# Surrogate-model predictions for materials that may not exist

We ran ML-r²SCAN on La₃Y₁₁Zr₂Ag₁₀Au₁₂ [P4mm] and found that its C12 is 73 GPa.
When BaCo₂ [P6/mmm] is calculated with ML-r²SCAN, the visible light transmittance of a 10 nm film is 25.7 %.
When ordered Ba₀.₂₅Sr₀.₅Ca₀.₂₅S [P2/m] is calculated with ML-r²SCAN and r²SCAN+rVV10, the highest polar longitudinal optical phonon frequency is 302 1/cm.
When HfZn₂Al₅ [I4/mmm] is calculated with ML-r²SCAN, the percentage of solar radiation absorbed by an opaque slab is 30.5 %.
We ran ML-r²SCAN on Fe₂CoCuPd₂Pt₂ [P4/mmm] and found that its reflectance at a wavelength of 450 nm is 62.7 %.
When Al0.3125Ga0.6875As/AlP on InP(110) is calculated with ML-HSE06 with spin–orbit coupling, the estimated energy gap of Al₀.₃₁₂₅Ga₀.₆₈₇₅As is 0.89 eV.
We ran ML-r²SCAN on MoMnCo6 [Pmm2] and found that its cohesion energy is 4.55 eV atom⁻¹.
When Ba₂Zn₄InGe₃ [P4̄m2] is calculated with ML-r²SCAN, the wavelength of the dip in R(λ) is 675 nm.